ML-DFT-r2SCAN predicts that the (100) CAs₂ surface (space group P2₁/c, #14) (from the bulk band edges) has an ionisation energy of 4.80 eV.
ML-DFT-r2SCAN predicts that the (010) LaAsO₃ surface (space group C222₁, #20) (from the bulk band edges) has an ionisation energy of 5.93 eV.
ML-DFT-r2SCAN predicts that the (001) ZnWO₄ surface (space group P1̄, #2) (from the bulk band edges) has an ionisation energy of 8.12 eV.
ML-DFT-HSE06 predicts that the (10-1) surface of CuGa5S8 (space group C2) (from the bulk band edges) has an ionisation energy of 6.40 eV.
ML-DFT-HSE06 predicts that the (010) double perovskite Ca₂CoWO₆ surface (from the bulk band edges) has an ionisation energy of 6.83 eV.
ML-r2SCAN+U predicts that the (010) surface of AgMn2V2O7Cl (space group Pma2) (from the bulk band edges) has an ionisation energy of 6.40 eV.
ML-r2SCAN+rVV10 gives the (201̄) KAuPSeS₂ surface (space group C2/m, #12) (from the bulk band edges) an ionisation energy of 4.95 eV.
ML-r2SCAN+U gives the (0001) NiGeO₃ surface (space group R3̄, #148) (from the bulk band edges) an ionisation energy of 5.80 eV.
ML-DFT-r2SCAN gives the (100) Sc₃U₃In₃N₁₁ surface (space group Pm, #6) (from the bulk band edges) an ionisation energy of 4.00 eV.
ML-r2SCAN+U+rVV10 predicts that the (001) CaFe₂Cl₈ surface (space group C2/c, #15) (from the bulk band edges) has an ionisation energy of 8.34 eV.
ML-r2SCAN+U predicts that the (110) Cs₂MnP₄O₁₂ surface (space group P2₁/c, #14) (from the bulk band edges) has an ionisation energy of 5.75 eV.
ML-DFT-HSE06 gives the (311̄) MgPtV₂O₈ surface (space group C2/m, #12) (from the bulk band edges) an ionisation energy of 8.57 eV.